Neural-network predictions for known or invented materials (not simulated directly).

According to ML-DFT-r2SCAN, Sr8CaMg7O16 in R-3m has an electronic contribution to the dielectric constant from r2SCAN of 3.39.